ML-r2SCAN+rVV10 with HSE06 band edges gives hexagonal WS2(0001) deposited on cubic CrN(100) a valence-band edge of WS2 above that of CrN of -0.18 eV.
ML-r2SCAN+rVV10 with HSE06 band edges gives cubic RbCl(100) deposited on cubic Li2AgSb(110) a valence-band edge of RbCl above that of Li2AgSb of -5.50 eV.